Estimates for ideal, clean interfaces

compound	functional	remark	work of separation [J/m²]
Ti3O(0001) grown on HoRh(100)	ML-predicted r2SCAN+rVV10	-	4.6
dicobalt boride (110) grown on SrIn2P2(0001)	ML-predicted r2SCAN+rVV10	this method failed a lab check: work of separation	3.5
rhodium(100) grown on zirconium(0001)	ML-predicted r2SCAN+rVV10	-	6.3
germanium(100) grown on potassium lanthanum sulfide (10-14)	ML-predicted r2SCAN+rVV10	-	0.7
titanium(10-11) grown on K2MgH4(001)	ML-predicted r2SCAN+rVV10	this method failed a lab check: work of separation	0.9
Fm-3m Ag(111) on P4/nmm PbClF(001)	ML-predicted r2SCAN+rVV10	this method failed a lab check: work of separation	0.4
Pm-3m RuAl(110) on I-42d CuGaS2(110)	ML-predicted r2SCAN+rVV10	this method failed a lab check: work of separation	2.2
molybdenum disilicide (001) grown on nickel carbide (10-14)	ML-predicted r2SCAN+rVV10	-	4.8
P63/mmc NiSb(0001) on R-3 MgTiO3(0001)	ML-predicted r2SCAN+rVV10	this method failed a lab check: work of separation	1.3
P63/mcm Ti5Si3(10-10) on Pca21 HfO2(100)	ML-predicted r2SCAN+rVV10	this method failed a lab check: work of separation	2.5
Pmn21 TaIrTe4(001) on P-3m1 TiTe2(0001)	ML-predicted r2SCAN+rVV10	-	0.3
scandium monosilicide (111) grown on bcc tungsten(110)	ML-predicted r2SCAN+rVV10	-	4.2
HfRu(111) grown on hexagonal cobalt(0001)	ML-predicted r2SCAN+rVV10	-	4
rubidium sulfide (110) grown on antimony triiodide (01-12)	ML-predicted r2SCAN+rVV10	-	0.6
magnesium fluoride (101) grown on La4Ti3O12(0001)	ML-predicted r2SCAN+rVV10	-	0.9
MgAu(111) grown on lead iodide (0001)	ML-predicted r2SCAN+rVV10	this method failed a lab check: work of separation	0.3
niobium gallium carbide (0001) grown on hexagonal cadmium sulfide (0001)B	ML-predicted r2SCAN+rVV10	this method failed a lab check: work of separation	3.4
Mo3Al2C(100) grown on yttrium antimonide (100)	ML-predicted r2SCAN+rVV10	-	2.1
chrome carbide (100) grown on lanthanum lutetium oxide (100)	ML-predicted r2SCAN+rVV10	this method failed a lab check: work of separation	2.1
ditantalum nitride (10-10) grown on LaZn(110)	ML-predicted r2SCAN+rVV10	-	3.1
indium(110) grown on ruthenium aluminide (110)	ML-predicted r2SCAN+rVV10	-	2.8
Mo3Al2C(100) grown on potassium bromide (100)	ML-predicted r2SCAN+rVV10	this method failed a lab check: work of separation	0.7
P63/mmc Ti3SiC2(0001) on P63mc ZnO(0001)B	ML-predicted r2SCAN+rVV10	this method failed a lab check: work of separation	4.4
lead(001)–matlockite-structured lanthanum oxychloride (001) interface	ML-predicted r2SCAN+rVV10	this method failed a lab check: a work of adhesion's change between two substrates	0.3
copper(100) grown on NdHg(110)	ML-predicted r2SCAN+rVV10	-	2.4
molybdenum disilicide (001) grown on indium antimonide (110)	ML-predicted r2SCAN+rVV10	this method failed a lab check: work of separation	1.2
silver hexafluorotantalate (001) grown on lead selenide (100)	ML-predicted r2SCAN+rVV10	-	0.6
PdCoO2(0001) grown on RuGa2(001)	ML-predicted r2SCAN+rVV10	this method failed a lab check: work of separation	5.1
tantalum diantimonide (20-1) grown on palladium monogermanide (011)	ML-predicted r2SCAN+rVV10	-	1.5
Nb3B4(001) grown on ditantalum boride (101)	ML-predicted r2SCAN+rVV10	-	5
platinum digermanide (110) grown on gold(I) iodide (001)	ML-predicted r2SCAN+rVV10	this method failed a lab check: work of separation	0.3
Pnnm PtGe2(110) on Fm-3m NaBr(100)	ML-predicted r2SCAN+rVV10	this method failed a lab check: work of separation	0.2